According to ML-r²SCAN, Ti4IF3 (R-3m) has a shear modulus G of 20.1 GPa. According to ML-RPBE, Ag4Ce3Ge4(1 2 1) (Immm) has an E_ads(H) from RPBE of -0.23 eV. At the ML-r²SCAN with HSE06 band edges level, the YNi3–Si(001) interface, with P segregated at the interface (remark: this method failed a lab check) shows an n-SBH of 0.29 eV. At the ML-r²SCAN+U, with HSE06's ε∞ level, NiMnB2O6 (R-3) shows a static dielectric constant of 9.5.